ScIn3 on AlSb(001)
functional: ML-DFT-r2SCAN
specific interface energy γi: 0.38 J/m²

WIr/AlSb(110)
functional: ML-DFT-r2SCAN
specific interface energy γi: 0.79 J/m²

LaS on BeTe(110)
functional: ML-DFT-r2SCAN
specific interface energy γi: -0.07 J/m²

Sc2Sb on ZnS(001)
functional: ML-DFT-r2SCAN
specific interface energy γi: -1.15 J/m²